ML estimates (not simulated directly)

With ML-DFT (r2SCAN), we obtain for NaBr in Fm-3m a Poisson ratio of 0.24.
With ML-DFT (r2SCAN), we obtain for La10Pb3Sb3 in P-62m a zero point energy of 15 meV/atom.
With ML-r2SCAN+rVV10, we obtain for MoOS in R3m an estimated least direct gap slope with log volume of 0.0 eV.
Calculations on LaSeF(10-10) with an Ag(100) overlayer with ML-r2SCAN+rVV10 yield an interface dipole of 0.6 eV.
With ML-r2SCAN+rVV10, we obtain for Fr2KGdI6 in Fm-3m a distance to the next valence band of 0.00 eV.
With ML-r2SCAN+rVV10, we obtain for a (1 0 0)-oriented CrH16C8O2F2 surface in P2 (from the bulk band edges) an electron affinity of 1.3 eV.
With ML-DFT (r2SCAN), we obtain for ordered IrGa0.5In0.5 in P4/mmm an interband ε2 (1.25 eV) of 16.
Calculations on BAsIrPt7 in Pm-3 with ML-DFT (r2SCAN) yield an interband ε2 (3 eV) of 17.
Calculations on C7H15BrN2O in P21 with ML-r2SCAN+rVV10 yield a cohesive energy of 4.2 eV/atom.
Calculations on Fe4AuC3 in P63/mmc with ML-DFT (r2SCAN) yield a width of hyperbolic range of 0.00 eV.
With ML-DFT (r2SCAN), we obtain for Y2Se2Te in Cmcm a density of 5.3 g/cm³.
Calculations on V2Pd6Mo in Fmmm with ML-DFT (r2SCAN) yield a states at the Fermi level of 0.71 per eV per atom.
Calculations on a neutral Ni monovacancy (V_Ni) in Hf3Ni8Cu in R3m (Ni-rich) with ML-DFT (r2SCAN) yield a unrelaxed formation energy of 2.0 eV.
Calculations on Ba2YScSb2As in Pm with ML-r2SCAN+rVV10 yield an interband ε2 (2 eV) of 6.7.
Calculations on an I monovacancy (V_I) in Mg2NI in I41/amd with ML-DD-RSH-CAM (remark: further charges may be stable) yield a transition level below conduction band (0/-1) of 0.7 eV.
Calculations on a samarium-for-magnesium substitution in ordered Mg0.2Zn0.8S in P3m1 (at the defect's most favorable μ limit) with ML-r2SCAN with HSE06 band edges (remark: further charges may be stable) yield a formation energy with Fermi level at valence band top (charge 0) of 2.3 eV.